Estimates, from a fitted model

Columns: ML-estimated modulus of rigidity [GPa]; ML-estimated highest phonon frequency [cm⁻¹]; ML-estimated Young's modulus [gigapascals]
PrVGe 43 267 106
Mg3Te0.01As1.99 26 322 66
Be2SnGeAs4 48 555 115
MgCl0.02F1.98 54 528 133
Ti6Al0.99B0.01SiO4 100 577 249
Ti1.25Zr0.75FeNiSb2 68 281 174
Zr2.49Ni2Sn0.51 51 244 143
B6Pt 130 1161 324
Pb0.92Sn0.08 11 83.6 28.8
Pbcm Rb5Hg7 4.1 128 10.8
ordered Zr1.5Ti0.5Ni 27 239 81
Ba2Pt3O8 36 629 97
Cd2AlN 37 493 96
TiSi0.2955B1.6745 200 865 471
Ru2SiS 80 490 213
ClF5 (No. 15) 5.2 876 13.3
Ti6O13 110 822 282
Ba3Al2Ge3 25 328 61
LiInAs2 27 326 66
CaCo1.085Ni0.5495Pt0.2355As2 (No. 139) 40 279 102
Im-3 Ba0.42Ni4Sb10.47Sn1.53 43 220 110
Co2GeC 80 710 216
Ti3Si0.1Ge0.9C2 130 674 320
FeRhNi 75 256 200